Estimates, from a fitted model

Columns: ML-estimated fundamental gap [electron-volts]; ML-estimated bulk modulus [GPa]; ML-estimated atomic volume [Å^3]
Rb2LiPS4 (space group P-1): 3.47 19.2 26.7
LiFe3Br3F4: 3.40 34.2 17.52
Gd2Te2Se: 0.98 49.2 30.3
ZnN2O6: 4.50 27.1 12.00
AgCu2NbSe4 (space group P-42m): 2.02 31.1 24.0
ZrClO0.4171N0.0129: 0.73 58 19.53
BiP0.98As0.02S4: 1.80 28.9 24.0
Sr2FeW0.9Te0.1O6: 1.33 144 12.59
ZrS1.85Se0.15: 1.60 39.8 22.8
RbTe4SbCu2 (space group I-42m): 0.58 27.9 31.3
Zn0.7Cd2.3P2: 0.83 65 21.8
SnHfO3: 2.76 32.3 16.64
Hf0.8Ge0.2Te5: 0.13 27.1 32.5
RbTbZnTe2.97S0.03: 1.72 22.5 34.1
Zn10Cr3Sb2N16: 1.78 144 12.03
Pr8Er3Sc3Ga4O27: 5.01 166 12.99
Sc2BiS2I5: 1.63 21.8 33.2
KCdAsS3: 2.50 22.4 25.9
Co2SSeO7: 3.89 69 12.25
AgZn2InSe4: 1.42 53 24.9
CdBiS3: 1.41 44.7 23.9
Bi2S1.35Te1.65: 0.21 40.4 30.0
In0.7Sc0.3N: 2.09 142 14.19
Li6AsS5I: 2.60 28.2 20.4
Ca2CdTe3: 2.12 37.3 31.3
BaCs0.02Na0.98Bi: 0.34 26.8 36.7
CsNdSe2: 2.95 36.4 34.0
Mn3Te6Sb4S3: 0.51 30.7 27.2
Tb3AgIrO7: 1.02 153 12.93
Ga1.9Ag0.2S2.8: 2.78 48.1 21.5
CdSc2O4: 4.60 171 12.75
Na0.8Ag0.2Nb2AsO10: 2.95 60 15.20